Surrogate-model predictions

- anatase titanium(IV) oxide, vacancy-O pair (V_{Ti}–O_{i}): surrogate HSE06 (remark: shallow levels aren't counted) transition level above valence band (+2/+1) 1.27 eV
- monoclinic zirconium(IV) oxide [P2_1/c], S-Mn pair (S_{O}–Mn_{i}): ML-HSE06 (remark: shallow levels aren't counted) transition level above valence band (+2/+1) 2.66 eV
- cubic scandium sesquioxide [Ia-3], K-Na pair (K_{i}–Na_{i}): ML-HSE06 (remark: shallow levels aren't counted) transition level above valence band (+2/0) 5.14 eV
- β-Ga2O3 [C2/m], Cu on Ga's site next to F on O's site: ML-estimated HSE06 (remark: shallow levels aren't counted) transition level above valence band (0/-1) 2.39 eV
- monoclinic hafnium(IV) oxide, C-K pair (C_{O}–K_{Hf}): ML-estimated HSE06 (remark: shallow levels aren't counted) transition level above valence band (+5/+3) 1.25 eV
- CuAu-type GaInAs2, Mo-Sn pair (Mo_{In}–Sn_{In}), ordered alloy structure: ML-estimated HSE06 (remark: shallow levels aren't counted) transition level above valence band (+2/+1) 0.33 eV
- fluorite calcium difluoride, B-Si pair (B_{Ca}–Si_{Ca}): ML-HSE06 (remark: shallow levels aren't counted) transition level above valence band (+4/+3) 0.14 eV
- indium gallium zinc oxide [P2/m], B-Zn pair (B_{Ga}–Zn_{Ga}), ordered alloy structure: ML-predicted HSE06 (remark: shallow levels aren't counted) transition level above valence band (0/-1) 0.84 eV
- α-quartz silicon(IV) oxide [P3_221], P-K pair (P_{Si}–K_{i}): ML-HSE06 (remark: shallow levels aren't counted) transition level above valence band (0/-2) 7.41 eV
- α-quartz germanium(IV) oxide [P3_121], Sr-N pair (Sr_{Ge}–N_{i}): ML-HSE06 (remark: shallow levels aren't counted) transition level above valence band (-1/-2) 4.72 eV
- diamond (carbon), Cu-H pair (Cu_{i}–H_{i}): surrogate HSE06 (remark: shallow levels aren't counted) transition level above valence band (+2/+1) 0.15 eV
- aluminium nitride, Se-Zr pair (Se_{N}–Zr_{Al}): estimated HSE06 (remark: shallow levels aren't counted) transition level above valence band (+1/0) 4.29 eV
- zincblende SiGe, S-Sc pair (S_{Ge}–Sc_{Si}), ordered alloy structure: ML-HSE06 (remark: shallow levels aren't counted) transition level above valence band (+1/0) 0.94 eV
- hafnium zirconate [Pc], Sb-H pair (Sb_{Hf}–H_{i}), ordered alloy structure: ML-predicted HSE06 (remark: shallow levels aren't counted) transition level above valence band (+2/0) 3.64 eV
- corundum (aluminum(III) oxide), Lu-O pair (Lu_{Al}–O_{Al}): ML-predicted HSE06 (remark: shallow levels aren't counted) transition level above valence band (+1/0) 3 eV
- β-trisilicon tetranitride, Ge-Zr pair (Ge_{Si}–Zr_{Si}): ML-predicted HSE06 (remark: shallow levels aren't counted) transition level above valence band (0/-2) 4.39 eV
- aluminium arsenide, Hf-Al pair (Hf_{Al}–Al_{i}): surrogate HSE06 (remark: shallow levels aren't counted) transition level above valence band (+1/0) 1.9 eV
- c-diindium trioxide, F-In pair (F_{O}–In_{O}): ML-estimated HSE06 (remark: shallow levels aren't counted) transition level above valence band (+1/0) 1.87 eV
- romarchite (tin(II) oxide), F-Sc pair (F_{O}–Sc_{Sn}): ML-estimated HSE06 (remark: shallow levels aren't counted) transition level above valence band (+2/0) 0.04 eV
- magnesium monoxide, C-Re pair (C_{Mg}–Re_{Mg}): estimated HSE06 (remark: shallow levels aren't counted) transition level above valence band (-2/-3) 5.98 eV
- hexagonal lanthanum sesquioxide, P-S pair (P_{O}–S_{O}): estimated HSE06 (remark: shallow levels aren't counted) transition level above valence band (+5/+3) 2.13 eV
- 4H-carborundum, Ga-Se pair (Ga_{Si}–Se_{Si}): estimated HSE06 (remark: shallow levels aren't counted) transition level above valence band (0/-1) 2.62 eV
- zinc monoxide, C-Ni pair (C_{i}–Ni_{i}): estimated HSE06 (remark: shallow levels aren't counted) transition level above valence band (+2/+1) 1.24 eV
- cubic Y2O3 [Ia-3], Ag on Y's site next to Ti on Y's site: ML-estimated HSE06 (remark: shallow levels aren't counted) transition level above valence band (+1/0) 1.09 eV
- BN [F-43m], As on B's site next to Zn on B's site: surrogate HSE06 (remark: shallow levels aren't counted) transition level above valence band (+1/-1) 4.34 eV
- germanium, S-O pair (S_{Ge}–O_{i}): ML-estimated HSE06 (remark: shallow levels aren't counted) transition level above valence band (+1/0) 0.3 eV
- elemental silicon, Ni-Sn pair (Ni_{Si}–Sn_{Si}): surrogate HSE06 (remark: shallow levels aren't counted) transition level above valence band (0/-1) 0.9 eV
- Si2N2O [Cmc21], As on O's site next to Ta on Si's site: ML-HSE06 (remark: shallow levels aren't counted) transition level above valence band (-1/-2) 5.47 eV
- zinc-blende GaAs [F-43m], Ca on Ga's site next to a vacancy of Ga: surrogate HSE06 (remark: shallow levels aren't counted) transition level above valence band (-1/-2) 0.56 eV
- gallium mononitride, C-Cl pair (C_{Ga}–Cl_{N}): surrogate HSE06 (remark: shallow levels aren't counted) transition level above valence band (+3/+1) 2.17 eV
- 2H-tungsten(IV) selenide [P6_3/mmc], Re-Ti pair (Re_{W}–Ti_{W}): ML-estimated HSE06 (remark: shallow levels aren't counted) transition level above valence band (0/-1) 0.28 eV
- zincblende zinc monosulfide [F-43m], K-Zn pair (K_{i}–Zn_{i}): estimated HSE06 (remark: shallow levels aren't counted) transition level above valence band (+3/+1) 1.75 eV